Estimates from a network trained on simulations for possibly hypothetical materials (not simulated directly):

crystal & symmetry & theory & result \\
\hline
TiRuVO6 & Pm & ML-r2SCAN & largest site-resolved magnetic moment 0.9 μ_B \\
junction between InGaSb (In content 12.5%) and InAlSb (In content 50%) on a (001) In0.25Al0.75Sb substrate & - & ML-HSE06 + SOC & predicted energy gap of In0.125Ga0.875Sb 0.26 eV \\
InMnYF6 & P-31c & ML-r2SCAN+U+rVV10 & in-plane (ab) electron effective mass 0.8 m_e \\
MgCdGe2As4 & I-4 & ML-r2SCAN & maximum longitudinal piezoelectric stress coefficient 0.1 C/m2 \\